Estimates, from a fitted model

For each compound: ML-estimated Debye temperature [kelvins]; ML-estimated modulus of elasticity [GPa]
La3Rh20Sb6, 270, 159
Mo2Cr6Mg3S16, 380, 102
ZrPtNb, 260, 173
CrSnTe3, 180, 41.0
DyY3, 210, 61
Ho3Sb2S2, 230, 86
Fe0.2Hg0.8Se (space group P3221), 140, 38.5
CrMn2AsO6, 510, 161